Estimated by a model fitted to DFT

surrogate r2SCAN+rVV10 run on cubic LaSn3(110) covered by hexagonal WC(10-10) finished: work of separation = 2.31 J/m²
surrogate r2SCAN+rVV10 run on hexagonal NbB2(0001) covered by kagome CoSn(10-10) finished: work of separation = 4.5 J/m²
surrogate r2SCAN+rVV10 run on orthorhombic InS(100) covered by hexagonal Sc5Ge3(10-10) (remark: this method failed a lab check: work of separation) finished: work of separation = 2.56 J/m²
surrogate r2SCAN+rVV10 run on Fd-3m Bi2Ir2O7(111) on P-421m BaSe3(100) (remark: this method failed a lab check: work of separation) finished: work of separation = 1.07 J/m²
surrogate r2SCAN+rVV10 run on rhombohedral CsGeI3(11-20) covered by bcc W(110) (remark: this method failed a lab check: work of separation) finished: work of separation = 1.37 J/m²
surrogate r2SCAN+rVV10 run on rhombohedral MgPSe3(0001) covered by hexagonal InN(11-20) finished: work of separation = 0.38 J/m²
surrogate r2SCAN+rVV10 run on cubic Rb2S(111) covered by pyrite-type PdSb2(111) (remark: this method failed a lab check: work of separation) finished: work of separation = 0.64 J/m²
surrogate r2SCAN+rVV10 run on Pd(111) in contact with RuB2(210) (remark: this method has passed no lab check, and failed one on pairs that react) finished: work of separation = 3.96 J/m²